Estimates, from a fitted model

For each compound: ML-estimated highest optical mode frequency [THz]; ML-estimated modulus of compression [GPa]; ML-estimated mean atomic volume [Å³]; ML-estimated shear modulus [GPa]; ML-estimated Debye temperature [K]
Cs5AsI4S12, 15.7 11.5 34.9 6.1 130
NbAg3O8, 23.2 71 12.93 31.5 301
YAgS2, 8.93 61 22.6 22.5 244
Ba2As7Br, 7.94 26.2 28.7 14.5 189
MoSF4, 23.2 12.6 17.14 7.5 189
Cr6N, 19.8 213 11.19 116 543
NdMn3(BO3)4, 39.9 155 10.17 55 530
Se0.2S0.8F6, 35.0 6.3 13.81 3.65 157
AsGdOSr, 12.3 71 22.2 41.2 284
Pt2C2, 29.9 234 11.67 85 319
Zn(KO)2, 17.1 48.4 17.80 18.9 309
FeOBr (Pmmn, No. 59), 18.2 33.4 18.33 19.0 236
Rb2PtI4, 5.45 10.2 44.7 5.5 104
Rh4BrCl3O4, 19.4 41.7 16.89 24.2 238
Si0.36Ge0.64, 13.0 82 21.6 58 432
Li2Co3AlO8, 21.4 120 9.48 59 531